Learned estimates of DFT results for real and hypothetical materials (not simulated directly)

When SnSbTe2I [P321] is calculated with ML-r2SCAN+rVV10, the electron effective mass m* is 0.225 m₀.
We ran ML-r2SCAN+rVV10 on Ca5SnSe6 [C2/m] and found that its electron effective mass m* is 0.44 m₀.